Compound	Space group	Functional	Δn at 589 nm
Rb6Sn6As2PH9	P1	ML-r2SCAN+rVV10 shifted to the HSE06 gap	0.70